These calculated values have been blurred a little, so none is exact.

Within the approximate HSE06 hybrid DFT approximation, the metastable transition level below conduction band (+2/+1) for As vacancy in zinc-blende AlAs (F-43m) takes the value about 1.9 eV.
As for a complex of a vacant La site and Sr at the La position (Va_{La}–Sr_{La}) in rhombohedral lanthanum aluminate (R-3c), the transition level above valence band (-3/-4) with approximate HSE06 hybrid DFT comes out at about 1.16 eV.
For Mg interstitial migration in BeO (beryllium oxide) (P63mc, wurtzite, charge state +2) (remark: In r2SCAN a form with the displaced host atom further from the guest, or the host further rearranged, lies up to 0.2 eV below the lowest compact form), the upper bound on the migration barrier (in all three dimensions) at the approximate r2SCAN meta-GGA level of theory is 1.44 eV.
For the segregation energy (from the interior of InP) for Sn_Al or Sn_In at the In0.5Al0.5As/InP(001) interface (1.43·10¹⁴ at./cm²), the approximate r2SCAN meta-GGA value is -0.2 eV.
With approximate r²SCAN+rVV10 with HSE06 band edges, the valence offset (film less substrate) for Pnma Sb2S3(100) on Pm-3m RbAu(100) is 0.0 eV.
In the approximate HSE06 hybrid DFT description of substitutional Tl on Ge or Si sites at the Ge/Si(110) interface (1.59·10¹⁴ at./cm²), the segregation energy (from the interior of Si) is about -0.39 eV.
For reference, the approximate r2SCAN meta-GGA binding energy (positive if they attract) (Be_Al(-1) + v_N(0) → Be_Al–v_N(-1)) for a complex of a vacant N site and Be at the Al position (Va_{N}–Be_{Al}) in AlN (aluminum nitride) is about 0.18 eV.
Q: What is the approximate r²SCAN+rVV10 with HSE06 band edges hole barrier from the lower sheet into the upper for a vertical phosphorene/molybdenum sulfide selenide heterostructure of monolayers (remark: this method failed a lab check: barrier for holes)? A: -1.1 eV.
With exchange and correlation described by approximate r2SCAN meta-GGA, the metastable transition level above valence band (+3/+2) for a complex of N at the O position and La at the Hf position (N_{O}–La_{Hf}) in HfSiO4 (hafnium silicate) (I41/amd) (remark: the host may rearrange around La_Hf–N_O(+3)) is 0.49 eV.
Evaluating the binding energy (positive if they attract) (between neutral defects) for a complex of Zr at the Hf position and Ba at the Hf position (Zr_{Hf}–Ba_{Hf}) in monoclinic hafnium oxide (remark: the host may rearrange around Ba_Hf–Zr_Hf(0); the host may rearrange around Ba_Hf(0)) with approximate HSE06 hybrid DFT gives 0.14 eV.
In this work, the binding energy (positive if they attract) (between neutral defects) for a complex of Re at the W position and P at the Se position (Re_{W}–P_{Se}) in 2H-tungsten diselenide (remark: the donor level of Re_W is probably too deep) at the approximate HSE06 hybrid DFT level is about 1.7 eV.
Approximate r2SCAN meta-GGA predicts the segregation energy at the deepest site for Pt alloyed with Te (T = 450 K) to be -1.23 eV.
If approximate HSE06 hybrid DFT is used for O on Se's site next to interstitial H in 2H-WSe2 (P63/mmc), the resulting binding energy (positive if they attract) (between neutral defects) is -0.12 eV.
With approximate r²SCAN+rVV10, the unrelaxed work of separation for monolayer SnS2 on VTe2 is about 0.34 J/m².
In the case of Si on Sc's site next to Zr on Sc's site in cubic Sc2O3 (Ia-3), the binding energy (positive if they attract) (Si_Sc(+1) + Zr_Sc(0) → Si_Sc–Zr_Sc(+1)) from approximate HSE06 hybrid DFT is about 0.68 eV.
Note on a complex of the H interstitial and a vacant Zn site (H_{i}–Va_{Zn}) in ZnTe (zinc telluride) (remark: v_Zn–H_i(-3) is lower with its parts further apart): metastable transition level below conduction band (-2/-3) with approximate HSE06 hybrid DFT is about 1.8 eV.
The short answer is that the approximate HSE06 hybrid DFT migration barrier (in all three dimensions) for Sn interstitial migration in Ge (germanium) (charge state 0) (remark: The lowest form's or the saddle's largest moves, in the smaller cell and then in HSE06, add up to over 0.8 Å, so HSE06's value is less sure) is 1.0 eV.
